Surrogate-model predictions

At the surrogate r2SCAN level, Cr on interstitial sites in the +4 charge state in ZrO2 (P42/nmc) (tetragonal) shows an energy barrier for diffusion (excluding formation) of 2.45 eV.